Estimated by a model fitted to DFT

I4/mmm In(110) on P63/mmc Zr(0001) was studied in ML-r2SCAN+rVV10, where its work of separation equals 2.56 J/m². Within ML-r2SCAN+rVV10, the trigonal Ti3O(0001)/orthorhombic Ba5Sb4(201) interface (remark: this method failed a lab check: work of separation) is found to have a work of separation of 1.91 J/m². Within ML-r2SCAN+rVV10, the hexagonal LiPd(10-10)/L12 ThRh3(100) interface is found to have a work of separation of 3.28 J/m². P6222 NbSi2(10-10) on P6/mmm ScB2(10-11) was studied in ML-r2SCAN+rVV10, where its work of separation equals 2.81 J/m². Within ML-r2SCAN+rVV10, the orthorhombic CaAg(001)/orthorhombic Co2Si(100) interface is found to have a work of separation of 2.61 J/m². the hexagonal Zn(0001)/rhombohedral ScBO3(10-14) interface was studied in ML-r2SCAN+rVV10 (remark: this method failed a lab check: work of separation), where its work of separation equals 0.55 J/m². the CsCl-type TmTl(100)/cubic TiRu(111) interface was studied in ML-r2SCAN+rVV10, where its work of separation equals 3.78 J/m². Within ML-r2SCAN+rVV10, the hcp Os(0001)/cubic InSb(100) interface (remark: this method failed a lab check: work of separation) is found to have a work of separation of 2.35 J/m². the tetragonal Ta2Si(112)/fluorite-type HgF2(111) interface was studied in ML-r2SCAN+rVV10 (remark: this method failed a lab check: work of separation), where its work of separation equals 3.52 J/m². Within ML-r2SCAN+rVV10, the trigonal Zr5Te6(11-20)/InSe(0001) (P63/mmc) interface (remark: this method failed a lab check: work of separation) is found to have a work of separation of 0.53 J/m². Within ML-r2SCAN+rVV10, Fm-3m Cu(111) on R-3m NaErS2(10-11) (remark: this method failed a lab check: work of separation) is found to have a work of separation of 1.1 J/m². a Sr(111)/InTaO4(−111) stack was studied in ML-r2SCAN+rVV10 (remark: this method failed a lab check: a work of adhesion's change between two substrates), where its work of separation equals 2.58 J/m².